Sb<sub>3</sub>MnO<sub>7</sub> in Ama2
functional: ML-r2SCAN+U shifted to the HSE06 gap
long-wavelength refractive index: 2.28

TlPaTeO<sub>6</sub> in Imma
functional: ML-r2SCAN shifted to the HSE06 gap
long-wavelength refractive index: 2.00

PbIn<sub>2</sub>Se<sub>2</sub>O<sub>2</sub> in Cccm
functional: ML-r2SCAN shifted to the HSE06 gap + spin-orbit coupling
long-wavelength refractive index: 2.80

RbTl<sub>2</sub>IF<sub>2</sub> in P2<sub>1</sub>/m
functional: ML-r2SCAN shifted to the HSE06 gap + spin-orbit coupling
long-wavelength refractive index: 2.03

MgSn<sub>3</sub>B<sub>10</sub>O<sub>14</sub>F<sub>12</sub> in P-1
functional: ML-r2SCAN shifted to the HSE06 gap
long-wavelength refractive index: 1.582

magnesium silicon nitride in I-42d
functional: ML-r2SCAN shifted to the HSE06 gap
long-wavelength refractive index: 2.00

Cs<sub>2</sub>NbF<sub>2</sub>Cl<sub>4</sub> in P2<sub>1</sub>
functional: ML-r2SCAN+rVV10 shifted to the HSE06 gap
long-wavelength refractive index: 1.67

Cs4GeSnTe6 in Cm
functional: ML-r2SCAN+rVV10 shifted to the HSE06 gap
long-wavelength refractive index: 2.32

K3AuI6 in P21/c
functional: ML-r2SCAN shifted to the HSE06 gap + spin-orbit coupling
long-wavelength refractive index: 2.43

BiCr<sub>2</sub>AsO<sub>8</sub> in Cmmm
functional: ML-r2SCAN+U shifted to the HSE06 gap
long-wavelength refractive index: 2.32

Ba<sub>2</sub>PaLaAs<sub>4</sub> in P2/m
functional: ML-r2SCAN+rVV10 shifted to the HSE06 gap
long-wavelength refractive index: 3.61

KAcCr<sub>2</sub>O<sub>8</sub> in P-3m1
functional: ML-r2SCAN shifted to the HSE06 gap
long-wavelength refractive index: 1.86

Be2(BO3)I in R-3c
functional: ML-r2SCAN shifted to the HSE06 gap
long-wavelength refractive index: 1.74

Cs3Ag3P2 in R-3m
functional: ML-r2SCAN+rVV10 shifted to the HSE06 gap
long-wavelength refractive index: 2.60

ZrSe<sub>2</sub>Br<sub>2</sub> in C2/m
functional: ML-r2SCAN shifted to the HSE06 gap + spin-orbit coupling
long-wavelength refractive index: 2.47

AgCr<sub>2</sub>SbO<sub>8</sub> in C2/m
functional: ML-r2SCAN shifted to the HSE06 gap
long-wavelength refractive index: 2.25

CaY<sub>2</sub>Zn<sub>2</sub>Ge<sub>2</sub>Se<sub>8</sub> in P-1
functional: ML-r2SCAN+rVV10 shifted to the HSE06 gap
long-wavelength refractive index: 2.86

Cs<sub>2</sub>MgPa<sub>2</sub>S<sub>7</sub> in I4/mmm
functional: ML-r2SCAN+rVV10 shifted to the HSE06 gap
long-wavelength refractive index: 2.36

Ba<sub>3</sub>Co<sub>2</sub>RhO<sub>9</sub> in C2
functional: ML-r2SCAN+U shifted to the HSE06 gap
long-wavelength refractive index: 2.73

Cs5RbCa2MgBr12 in Cc
functional: ML-r2SCAN+rVV10 shifted to the HSE06 gap
long-wavelength refractive index: 1.70

Ca<sub>5</sub>Nb<sub>4</sub>O<sub>15</sub> in P-3m1
functional: ML-r2SCAN shifted to the HSE06 gap + spin-orbit coupling
long-wavelength refractive index: 2.14

CaMn<sub>4</sub>Ta<sub>4</sub>Nb<sub>4</sub>O<sub>24</sub> in P1
functional: ML-r2SCAN+U shifted to the HSE06 gap
long-wavelength refractive index: 2.28

CsRbBe<sub>2</sub>Br<sub>6</sub> in P-6c2
functional: ML-r2SCAN shifted to the HSE06 gap + spin-orbit coupling
long-wavelength refractive index: 1.70

RhPSe in Pmn2<sub>1</sub>
functional: ML-r2SCAN shifted to the HSE06 gap + spin-orbit coupling
long-wavelength refractive index: 4.06

Ca<sub>5</sub>P<sub>3</sub>F in I4/mcm
functional: ML-r2SCAN shifted to the HSE06 gap
long-wavelength refractive index: 2.70

RbY<sub>2</sub>TlBi<sub>4</sub>O<sub>10</sub> in C2/m
functional: ML-r2SCAN shifted to the HSE06 gap
long-wavelength refractive index: 2.17

CoSi2O4 in P4122
functional: ML-r2SCAN+U shifted to the HSE06 gap
long-wavelength refractive index: 1.83

β′-LZP
functional: ML-r2SCAN shifted to the HSE06 gap
long-wavelength refractive index: 1.66

Cs<sub>2</sub>SnSe<sub>3</sub> in C2/m
functional: ML-r2SCAN+rVV10 shifted to the HSE06 gap
long-wavelength refractive index: 2.08

RbHg<sub>2</sub>Nb<sub>3</sub>O<sub>10</sub> in P4/mmm
functional: ML-r2SCAN shifted to the HSE06 gap
long-wavelength refractive index: 2.18

Pb<sub>2</sub>VO(TaO<sub>4</sub>)<sub>2</sub> in P2<sub>1</sub>/c
functional: ML-r2SCAN+U shifted to the HSE06 gap
long-wavelength refractive index: 2.19

Cs<sub>3</sub>In(O<sub>2</sub>)<sub>3</sub> in R32
functional: ML-r2SCAN shifted to the HSE06 gap
long-wavelength refractive index: 1.70